According to ML-r²SCAN, Zr2Cu/In2AsP(001) has an areal energy density of the interface of -1.21 J m-2.

According to an ML model of a dielectric-dependent hybrid + SOC, the interface of Ca0.5Ba0.5TiO3 with NaSbO3, (001) orientation, at the in-plane lattice constant of Ba0.5Pb0.5SnO3 (remark: this method failed a lab check) has a conduction-band edge of NaSbO3 above that of Ba0.5Ca0.5TiO3 of -1.34 eV.

According to ML-r2SCAN+rVV10, a triclinic ZrF4·3H2O(01-1) slab [P-1, No. 2] has a surface energy γ of 0.32 J m-2.

At the ML-r2SCAN+rVV10 level, monoclinic Ca2BeBiSb [Cm, No. 8] (remark: without LO-TO splitting) shows a highest phonon wavenumber at q = 0 (without LO–TO splitting) of 452 cm⁻¹.

At the ML-r2SCAN+D3 level, glassy S0.62Ge0.24Sb0.1Se0.04 (remark: a learned potential made the glass) shows a formation energy of -0.25 eV per atom.

At the ML-r2SCAN+rVV10 level, glassy zirconium titanium oxide (Ti/(Zr+Ti) = 0.08) (remark: a learned potential made the glass) shows a density of 5.42 g/cm3.

At the ML-r²SCAN level, hexagonal CaLaPd4Ag2 [P-6m2, No. 187] shows a plasma energy ħω_p of 4.17 eV.

According to ML-r²SCAN, rhombohedral Ca4H15C10N7 [R-3m, No. 166] has a conduction-band effective mass of 1.51 m_e.

According to ML-r²SCAN, hexagonal PdGa6Ge2 [P-62m, No. 189] has a ΔE_f of -0.01 eV per atom.

According to ML-r2SCAN+rVV10, the Ag(111)/ScB2(10-11) interface (remark: this method failed a lab check) has a work of separation of 2.15 J m-2.

At the ML model of the study of adsorption in HSE06 (starting from r2SCAN's structures) level, the (100) surface of Ba2ZnS3 [Cmc21] shows a DFT-HSE06 adsorption energy of atomic hydrogen of 1.45 eV.

According to ML-r2SCAN+rVV10 with HSE06 band edges, Ge2Sb2Te5(0001)/cubic HfO2(110) has a valence-band edge of Ge2Sb2Te5 above that of HfO2 of 1.89 eV.